Machine-learning estimates for possibly hypothetical materials.

ML-DFT (r2SCAN) run on Al3Er2N5 in P2/m, (100) surface finished: surface formation energy = 1.40 J m⁻²
ML-DFT (r2SCAN) run on FeSrH3 in Pm-3m, (221) surface finished: surface formation energy = 1.03 J m⁻²
ML-DFT (r2SCAN) run on O3Ni in Pm-3n, (111) surface finished: surface formation energy = 0.32 J m⁻²
ML-DFT (r2SCAN) run on Co2Na5S5 in I4mm, (103) surface finished: surface formation energy = 0.39 J m⁻²
ML-DFT-LDA run on Cr4Y8B21N3 in C2/m, (11-1) surface finished: surface formation energy = 2.65 J m⁻²
ML-DFT (r2SCAN) run on Ta5B3In3 in P-31m, (0001) surface finished: surface formation energy = 0.61 J m⁻²
ML-DFT (PBEsol) run on Cu7V6Mg in C2/m, (001) surface finished: surface formation energy = 1.40 J m⁻²
ML-DFT (r2SCAN) run on Hg3As4O9 in R3m, (21-31) surface finished: surface formation energy = 0.29 J m⁻²
ML-DFT (r2SCAN) run on Ga3Ru4Fe in I4/mmm, (105) surface finished: surface formation energy = 2.26 J m⁻²
ML-DFT (PBEsol) run on Co7Ti4InBe3 in P3m1, (01-13) surface finished: surface formation energy = 2.48 J m⁻²
ML-DFT (r2SCAN) run on Ba3Sr5Ca10Ag18 in P-1, (10-1) surface finished: surface formation energy = 0.53 J m⁻²
ML-DFT (r2SCAN) run on WRe in P4/nmm, (103) surface finished: surface formation energy = 3.40 J m⁻²
ML-DFT (r2SCAN) run on In3Ti in Cmcm, (111) surface finished: surface formation energy = 0.86 J m⁻²
ML-r²SCAN+rVV10 run on Ti3Te in Pm-3n, (211) surface finished: surface formation energy = 1.63 J m⁻²
ML-DFT (r2SCAN) run on TlNa3F6 in P21/c, (11-3) surface finished: surface formation energy = 0.47 J m⁻²
ML-DFT (r2SCAN) run on TaTiGeC in P-3m1, (10-10) surface finished: surface formation energy = 1.89 J m⁻²